Wherever a method is named below, the value is a machine-learned estimate of what it would give, not a calculation or measurement. Some random noise has been added.

Applied to a single Sb atom replacing Mo immediately neighbouring Nb occupying one Te site in monolayer MoTe2 (remark: all defects neutral), ML-predicted HSE06 gives the defect-pair binding energy as about 1.6 eV.
With the ML-predicted HSE06 functional, the pair binding energy (neutral charge states, negative if unbound) for Pd substituting for Ti as a nearest neighbour of Sb substituting for O in TiO2 (P42/mnm) works out to 3.01 eV.
Within ML-predicted r2SCAN, the relaxed separation work (lower of the values for leaving the impurity on the film or on the substrate) for rock salt-type TiC(001) covered first with Cr at an areal density of 8.0 nm^-2 and then with Tl(0001) (remark: not checked against measurements) comes to about 1.59 J/m².
Evaluating the interface segregation energy (referenced to the dopant inside the semiconductor, negative if the best interface site attracts it) for P on a host lattice site at the interface of amorphous Ba0.8La0.2O1.1 on Si(001) (remark: an idealized interface; a learned potential made the glass) with ML-predicted r2SCAN gives about -0.5 eV.
For Si (Fd-3m) containing an interstitial H atom attached to a vacancy decorated with two Al on adjacent substitutional sites, the interstitial detachment energy (cost of moving the added interstitial far from the cluster, all species neutral) expected from ML-predicted HSE06 is 1.97 eV.
Here the complex binding energy (sum of the two neutral formation energies minus that of the neutral pair) for SiC (P63mc) with interstitial Sc sitting right next to a single C interstitial is given by ML-predicted HSE06 as 2.76 eV.
The ML-predicted HSE06 binding energy (separated minus paired, all defects neutral) for a single Au atom replacing Te directly beside an adsorbed C atom in monolayer MoTe2 is 1.6 eV.
Here the solute segregation energy (energy with the dopant at its preferred interface site less that with it in the semiconductor) for substitutional Sn on the Ge site in the interfacial region of amorphous Tm0.9Zn0.1O1.45/Ge(001) (remark: an idealized interface; a learned potential made the glass) is given by ML-predicted r2SCAN as about -0.5 eV.
Going by ML-predicted r2SCAN+rVV10, the work of separation (relaxed separated slabs minus the joined interface, per unit area, with the impurity on its preferred side) for the Pb(001)/NiSi(011) (MnP structure) interface after the addition of N at a coverage of 0.56 ML (remark: this method has passed no lab check, and failed one on pairs that react) should be 1.4 J/m².
For a complex of one vacancy and two As and two Se on adjoining lattice sites in germanium, ML-predicted HSE06 gives the cluster binding energy (isolated neutral vacancy and dopants minus the neutral cluster) as 7.67 eV.
Evaluating the pairing energy (isolated neutral defects minus neutral pair, positive if bound) for SiGe (F-43m) with Cd occupying one Si site sitting right next to Ru at a site normally held by Ge with ML-predicted HSE06 gives 0.3 eV.
The entry for monoclinic HfO2 with substitutional B on the Hf site sitting right next to one As atom in place of a host O atom records the ML-predicted HSE06 neutral binding energy (referenced to the two isolated neutral defects, positive if pairing is favoured) as 2.8 eV.
With exchange and correlation described by ML-predicted r2SCAN, the dopant segregation energy for an interface between V3Ir and Si(001) containing N substituting for Si (remark: an idealized interface) is about -1.99 eV.
Result for Cd(0001) bonded to β-gallia-type Al2O3(100) with 4.1 O atoms per square nanometre in between (remark: not checked against measurements), ML-predicted r2SCAN level, relaxed separation work: 0.41 J/m2.
The entry for Sr at a site normally held by Ge as a nearest neighbour of one Cr atom in place of a host Si atom in SiGe, ordered as zinc blende (the real alloy is random) (remark: all defects neutral) records the ML-predicted HSE06 pair binding energy as 2.23 eV.
